Within ML-r²SCAN, non-crystalline 42Ta2O5-26.1La2O3-31.9SiO2 (mol%) (remark: a learned potential made the glass) is found to have an estimated band gap (tail states included) of 3.98 eV.

non-crystalline 60SiO2-22MgO-18SrO (mol%) was studied in ML-r²SCAN (remark: a learned potential made the glass), where its estimated band gap (tail states included) equals 4.37 eV.

amorphous Ga18Se6Te76 was studied in ML-HSE (remark: a learned potential made the glass), where its estimated E_gap (excl. tail states) equals 1.26 eV.

amorphous Te54Sr26Sc20 oxide was studied in ML-HSE (remark: a learned potential made the glass), where its estimated band gap (tail states included) equals 3.87 eV.

non-crystalline Si0.51Y0.37Al0.12O1.504N0.167 was studied in ML-HSE (remark: a learned potential made the glass), where its estimated band gap (tail states included) equals 4.98 eV.

non-crystalline Ge20As14Ga9Se43Te14 was studied in ML-r2SCAN+D3 (remark: a learned potential made the glass), where its estimated E_gap (excl. tail states) equals 1.41 eV.

Within ML-HSE, non-crystalline Ge11Te89 (remark: a learned potential made the glass) is found to have an estimated E_gap (excl. tail states) of 1.17 eV.

Within ML-r²SCAN, amorphous Y52As48 oxynitride with 22% N (remark: a learned potential made the glass) is found to have an estimated band gap (tail states included) of 3.06 eV.

amorphous Sb8Ge7Ga4Se81 was studied in ML-r2SCAN+D3 (remark: a learned potential made the glass), where its estimated E_gap (excl. tail states) equals 1.41 eV.

non-crystalline Si19Ga12Te69 was studied in ML-HSE (remark: a learned potential made the glass), where its estimated E_gap (excl. tail states) equals 1.58 eV.

non-crystalline Ge54Se46 was studied in ML-r2SCAN+D3 (remark: a learned potential made the glass), where its estimated E_gap (excl. tail states) equals 1.38 eV.

amorphous Mg49Al33Si18 oxide was studied in ML-r²SCAN (remark: a learned potential made the glass), where its estimated band gap (tail states included) equals 3.91 eV.

non-crystalline Si8Sb6Se86 was studied in ML-r2SCAN+D3 (remark: a learned potential made the glass), where its estimated E_gap (excl. tail states) equals 1.56 eV.

non-crystalline Si0.85Sc0.09Mg0.06O1.498N0.264 was studied in ML-r²SCAN (remark: a learned potential made the glass), where its estimated band gap (tail states included) equals 3.60 eV.

Within ML-r²SCAN, amorphous Ge57S43 oxynitride with 29% N (remark: a learned potential made the glass) is found to have an estimated band gap (tail states included) of 2.76 eV.

Within ML-r2SCAN+D3, non-crystalline Ga66Se34 (remark: a learned potential made the glass) is found to have an estimated E_gap (excl. tail states) of 1.65 eV.

non-crystalline Ge13As13Te74 was studied in ML-r2SCAN+D3 (remark: a learned potential made the glass), where its estimated E_gap (excl. tail states) equals 0.95 eV.

Within ML-HSE, non-crystalline Mg0.56Si0.44O1.102N0.226 (remark: a learned potential made the glass) is found to have an estimated band gap (tail states included) of 4.32 eV.

non-crystalline Si0.81Al0.19O1.339N0.378 was studied in ML-r²SCAN (remark: a learned potential made the glass), where its estimated band gap (tail states included) equals 4.02 eV.

non-crystalline Ge27S5Se52Te16 was studied in ML-r2SCAN+D3 (remark: a learned potential made the glass), where its estimated E_gap (excl. tail states) equals 1.51 eV.

non-crystalline Si0.42Al0.38Ta0.2O1.611N0.199 was studied in ML-r²SCAN (remark: a learned potential made the glass), where its estimated band gap (tail states included) equals 3.16 eV.

Within ML-r2SCAN+D3, non-crystalline Si22Te67S11 (remark: a learned potential made the glass) is found to have an estimated E_gap (excl. tail states) of 1.25 eV.

Within ML-r²SCAN, non-crystalline 71GeO2-18.7Sc2O3-10.3Al2O3 (mol%) (remark: a learned potential made the glass) is found to have an estimated band gap (tail states included) of 3.79 eV.

non-crystalline Al0.48Si0.46Ti0.06O1.258N0.334 was studied in ML-r²SCAN (remark: a learned potential made the glass), where its estimated band gap (tail states included) equals 2.49 eV.